Values estimated by a neural network for known or invented materials.

| compound | space group | method | interband ε2 at 1.5 eV |
|---|---|---|---|
| CaTi6CuAs3Se20 | P2/m | ML-r2SCAN+rVV10 | 10 |
| La6RhSb2 | P4/mmm | ML-r2SCAN | 19 |
| Sc4Se3S | Cmmm | ML-r2SCAN | 10 |
| WMoNi6 | Pmm2 | ML-r2SCAN | 42 |
| La2Mg3Al3Sn9 | Imma | ML-r2SCAN | 39 |
| Ta2Ni7IrPt2 | C2/m | ML-r2SCAN | 38 |
| Hf4CoLa | C2/m | ML-r2SCAN | 29 |
| Rb2Na10Mn3Zn2Bi8 | C2/m | ML-r2SCAN+rVV10 | 7 |
| Rb2Ba2In8Bi3 | P-6 | ML-r2SCAN | 26 |
| Y2Ag5Au4 | Fmmm | ML-r2SCAN | 20 |
| CsIn6GaAu2 | P2/m | ML-r2SCAN | 34 |
| Ba3ZnIn3Sn2 | P-62m | ML-r2SCAN | 32 |
| CaSc6Si2C2Se4 | Immm | ML-r2SCAN | 7 |
| La5Al2Se2 | I-42m | ML-r2SCAN+rVV10 | 20 |
| Ba5Ru2Pd | I4/mcm | ML-r2SCAN | 21 |
| Hf13Ti3Ga6Sb6C14 | Pm | ML-r2SCAN | 18 |
| Cu2MoTe4S2 | P3m1 | ML-r2SCAN+rVV10 | 11 |
| MoCo3 | Imm2 | ML-r2SCAN | 49 |
| Zr2MnRu | P-4m2 | ML-r2SCAN | 28 |
| LaY2Bi6Rh3 | I-4m2 | ML-r2SCAN+rVV10 | 22 |
| V3W3Si2 | R32 | ML-r2SCAN | 38 |
| MnRu3 | Pmm2 | ML-r2SCAN | 51 |
| Sr2Au3Co4Ti | P-4m2 | ML-r2SCAN | 26 |
| In6Si5 | Immm | ML-r2SCAN | 43 |
| ErHg3 | P63/mmc | ML-r2SCAN | 24 |
| Ca3YZn40Ru8 | Cmcm | ML-r2SCAN | 29 |
| LiSnSbAs2Pd6 | Imm2 | ML-r2SCAN | 27 |
| La4TaGaNi3Rh3 | Pmmn | ML-r2SCAN | 28 |
| Ir3Mg7 | Pm | ML-r2SCAN | 22 |
| TaMnNi2Pt4 | I4/mmm | ML-r2SCAN | 32 |
| YRhAuZr2 | P4/nmm | ML-r2SCAN | 21 |
| MnNi5Sb | P4/mmm | ML-r2SCAN | 38 |